Estimates from a network trained on simulations for real and hypothetical materials (not calculations):

When Nb4ZnGa9 in Cmmm is calculated with ML-r2SCAN, the estimated VBM–CBM gap is 0.00 eV.